Estimated by a model fitted to DFT

When hexagonal ThIr$_5$(10$\bar{1}$0) on a cubic AlAs(110) substrate is calculated with ML-predicted r²SCAN+rVV10 (remark: this method failed a lab check: work of separation), the work of separation is 2.68 J m⁻².
We ran ML-predicted r²SCAN+rVV10 on P63/mmc Be(0001) on P63/mmc Lu(10-11) and found that its work of separation is 3.18 J m⁻².
When hexagonal MoP(10$\bar{1}$0) on a cubic Na$_3$OCl(100) substrate is calculated with ML-predicted r²SCAN+rVV10 (remark: this method failed a lab check: work of separation), the work of separation is 1.94 J m⁻².
When trigonal Ta$_2$N(10$\bar{1}$0) on an orthorhombic Pd$_3$B(010) substrate is calculated with ML-predicted r²SCAN+rVV10, the work of separation is 4.05 J m⁻².
When tetragonal In(101) on a tetragonal Ba$_2$ZrO$_4$(001) substrate is calculated with ML-predicted r²SCAN+rVV10 (remark: this method failed a lab check: work of separation), the work of separation is 0.73 J m⁻².
We ran ML-predicted r²SCAN+rVV10 on cubic Ir(100) on an orthorhombic BaPd(010) substrate and found that its work of separation is 2.56 J m⁻².
We ran ML-predicted r²SCAN+rVV10 on cubic VH$_2$(111) on a hexagonal Ti(0001) substrate and found that its work of separation is 4.24 J m⁻².
When orthorhombic ScGe(010) on a cubic LaRh$_2$(110) substrate is calculated with ML-predicted r²SCAN+rVV10, the work of separation is 2.92 J m⁻².